ML estimates for materials that may not exist (not simulated directly).

B1 Pt3 (space group #62) by ML-DFT (r2SCAN) -> resistivity at 300 K 22 μΩ cm
NaHf4N5 (space group I4/m) by ML-DFT (r2SCAN) -> resistivity at 300 K 22 μΩ cm
S4 Ti3 (space group #176) by ML-DFT (r2SCAN) -> resistivity at 300 K 68 μΩ cm
Ga1 N2 Ti3 (space group #194) by ML-DFT (r2SCAN) -> resistivity at 300 K 68 μΩ cm
AlGaCuAu8 (space group Imm2) by ML-DFT (PBEsol) -> resistivity at 300 K 13 μΩ cm
C8 Re3 Ti4 Zr1 (space group #156) by ML-DFT (r2SCAN) -> resistivity at 300 K 86 μΩ cm
CoAu5 (space group P312) by ML-DFT (PBEsol) -> resistivity at 300 K 11 μΩ cm
Fe3 Mo4 Ti1 (space group #166) by ML-DFT (r2SCAN) -> resistivity at 300 K 53 μΩ cm
Bi4 Se1 Y5 (space group #11) by ML-DFT (r2SCAN) -> resistivity at 300 K 38 μΩ cm
Al1 Ga3 O1 (space group #63) by ML-DFT (r2SCAN) -> resistivity at 300 K 24 μΩ cm
Co13 Ge3 (space group #221) by ML-DFT (r2SCAN) -> resistivity at 300 K 23 μΩ cm
Rh5 Ti1 Zn2 (space group #139) by ML-DFT (PBEsol) -> resistivity at 300 K 22 μΩ cm
Zn4Ge4SbAs7 (space group F-43m) by ML-DFT (PBEsol) -> resistivity at 300 K 42 μΩ cm
RhMg4Cr (space group I4/mcm) by ML-DFT (r2SCAN) -> resistivity at 300 K 26 μΩ cm
B4 Ce1 Co4 (space group #137) by ML-DFT (PBEsol) -> resistivity at 300 K 78 μΩ cm
Al1 Mg1 (space group #123) by ML-DFT (r2SCAN) -> resistivity at 300 K 4.3 μΩ cm
Mo5 Pd1 (space group #65) by ML-DFT (PBEsol) -> resistivity at 300 K 23 μΩ cm
Co3 Sb4 (space group #12) by ML-DFT (r2SCAN) -> resistivity at 300 K 26 μΩ cm
Au1 Pd5 Zr6 (space group #12) by ML-DFT (r2SCAN) -> resistivity at 300 K 47 μΩ cm
Ga3 Pd1 Tb3 (space group #12) by ML-DFT (r2SCAN) -> resistivity at 300 K 89 μΩ cm
Pd3Sb4 (space group C2/m) by ML-DFT (r2SCAN) -> resistivity at 300 K 23 μΩ cm
Cu1 Ga1 Y2 (space group #11) by ML-DFT (r2SCAN) -> resistivity at 300 K 84 μΩ cm
Ag2 In4 Li1 (space group #123) by ML-DFT (r2SCAN) -> resistivity at 300 K 10 μΩ cm
DyNi2B2 (space group C2/c) by ML-DFT (PBEsol) -> resistivity at 300 K 41 μΩ cm
B1 Mg1 Pt2 Rh1 (space group #123) by ML-PBEsol+SOC -> resistivity at 300 K 25 μΩ cm
Ag4 Au1 Cr1 Nb3 (space group #26) by ML-DFT (PBEsol) -> resistivity at 300 K 32 μΩ cm
Ba1 La1 Pd2 (space group #59) by ML-DFT (PBEsol) -> resistivity at 300 K 30 μΩ cm
LiLa4Al3Ni4 (space group P-42m) by ML-DFT (r2SCAN) -> resistivity at 300 K 113 μΩ cm
Ir2 Ni1 (space group #71) by ML-DFT (r2SCAN) -> resistivity at 300 K 11 μΩ cm
Ag2 Ba1 Zn1 (space group #225) by ML-DFT (r2SCAN) -> resistivity at 300 K 36 μΩ cm
Ba3 Ge4 Mg4 (space group #71) by ML-DFT (r2SCAN) -> resistivity at 300 K 106 μΩ cm
Au1 La1 Sb2 (space group #129) by ML-PBEsol+SOC -> resistivity at 300 K 35 μΩ cm